Machine-learning estimates, not calculations

Q: What does surrogate r2SCAN give for migration of interstitial W in Y3Al5O12 [Ia-3d] (garnet, charge +6)?
A: The migration barrier is 2.11 eV.

Task: estimate the surrogate HSE06 result for the first-neighbour pair formed by a single Sn atom replacing In and one Mg atom in place of a host In atom in crystalline InGaZnO4, with Ga and Zn ordered in rows.
Answer: binding energy at E_F = the conduction band's bottom 0.36 eV

Task: estimate the estimated HSE06 result for Zn on the In sublattice next to the Cl_i defect in bixbyite In2O3.
Answer: complex binding energy, Zn_In(+1) + Cl_i(+1) → Zn_In–Cl_i(+2) 0.3 eV

Task: estimate the ML-predicted HSE06 result for the Se_O-V_O pair carrying total charge 0 in monoclinic ZrO2.
Answer: migration barrier 2.95 eV

Task: estimate the ML-estimated HSE06 result for C on O's site next to interstitial F in hexagonal La2O3 [P-3m1].
Answer: binding energy (positive if they attract) (Fermi level at mid-gap) 1.69 eV

Q: What does ML-estimated HSE06 give for a single Hf atom replacing O as a nearest neighbour of one Ge atom in place of a host Hf atom in Hf0.5Zr0.5O2 in hafnia's polar orthorhombic form, with Hf and Zr in alternate (001) planes?
A: The binding energy (positive if they attract) (between neutral defects) is 2.61 eV.

Task: estimate the surrogate HSE06 result for the first-neighbour pair formed by Bi at a site normally held by C and substitutional Mg on the C site in 3C-SiC.
Answer: charge-conserving binding energy for Bi_C(+1) + Mg_C(+1) → Bi_C–Mg_C(+2) 0.79 eV

Q: What does surrogate HSE06 give for diffusing B interstitials in charge state +3 in GeO2 (rutile)?
A: The migration enthalpy is 0.99 eV.

Q: What does ML-predicted r2SCAN give for Zr in interstitial configuration in charge state +2 in AlAs (zinc-blende)?
A: The diffusion barrier is 1.8 eV.

Q: What does ML-predicted HSE06 give for one Ag atom in place of a host Si atom in the first coordination shell of the Co_i defect in Si-I?
A: The binding energy of the +1 complex is 0.7 eV.

Task: estimate the surrogate HSE06 result for a nearest-neighbor pair of a Cr atom at an interstitial site and Hf on the Al site in wurtzite AlN.
Answer: stabilization energy of the pair in Hf_Al(+1) + Cr_i(0) → Hf_Al–Cr_i(+1) 0.78 eV

Q: What does ML-HSE06 give for a potassium interstitial beside zinc in place of one cerium atom in cubic CeO2 (remark: shallow levels aren't counted)?
A: The 0/-1 ionization level above the VBM is 0.99 eV.